Machine-learning estimates for known or invented materials (not first-principles results)

amorphous Ca40Zr38Ti22 (at.%) / ML-r²SCAN (remark: a learned potential made the glass; the modulus is about 15% above a fully relaxed glass's) / Young's modulus 31.9 GPa
amorphous Si0.84Al0.1Ca0.06O1.33N0.37 / ML-r2SCAN+rVV10 (remark: a learned potential made the glass) / Young's modulus 103 GPa
amorphous Al2O3–SrO (40.8 mol% Al2O3, 59.2 mol% SrO) / ML-r2SCAN+rVV10 (remark: a learned potential made the glass) / Young's modulus 81 GPa
amorphous Fe62Co12Ti10Ge16 (at.%) / ML-r²SCAN (remark: a learned potential made the glass; the modulus is about 15% above a fully relaxed glass's) / Young's modulus 133 GPa
amorphous GeO2-SiO2 (molar ratio 84:16) / ML-r2SCAN+rVV10 (remark: a learned potential made the glass) / Young's modulus 46.2 GPa
amorphous Sr50Ga18S25Se7 / ML-r2SCAN+rVV10 (remark: a learned potential made the glass) / Young's modulus 35.7 GPa
amorphous ZrO2-GeO2-TiO2 (molar ratio 61:26:13) / ML-r2SCAN+rVV10 (remark: a learned potential made the glass) / Young's modulus 116 GPa
amorphous Y56Ta44 (at.%) / ML-r²SCAN (remark: a learned potential made the glass; the modulus is about 15% above a fully relaxed glass's) / Young's modulus 54 GPa
amorphous B39H48Zr13 at 1.821 g/cm³ / ML-r2SCAN+rVV10 (remark: a learned potential made the glass) / Young's modulus 117 GPa
amorphous Si0.52La0.48O1.05N0.47 / ML-r2SCAN+rVV10 (remark: a learned potential made the glass) / Young's modulus 93 GPa
amorphous SnO2–ZnO–P2O5–Ga2O3 (64.4 mol% SnO2, 22.6 mol% ZnO, 10.2 mol% P2O5, 2.8 mol% Ga2O3) / ML-r2SCAN+rVV10 (remark: a learned potential made the glass) / Young's modulus 102 GPa
amorphous Co53Fe21B17Zr9 / ML-r²SCAN (remark: a learned potential made the glass; the modulus is about 15% above a fully relaxed glass's) / Young's modulus 162 GPa